Estimated by a model fitted to DFT

h-BN in P6<sub>3</sub>/mmc, no. 194, (Ag<sub>B</sub> + O<sub>N</sub>) complex | ML-estimated HSE06 | pairing energy for Ag<sub>B</sub>[−1] + O<sub>N</sub>[+1] → (Ag<sub>B</sub>-O<sub>N</sub>)[0] (> 0 is attractive): 3.47 eV
α-BeO, (As<sub>O</sub> + Fe<sub>i</sub>) complex | ML-HSE06 (remark: shallow levels aren't counted) | trap depth E<sub>c</sub> − E<sub>t</sub> (+3/+2): 8.55 eV